A fitted model's guesses for known or invented materials (not calculations)

Crystal; Space group; Functional; E_f [eV atom⁻¹]
RbKLiH3; P21/m; ML-r²SCAN; -0.31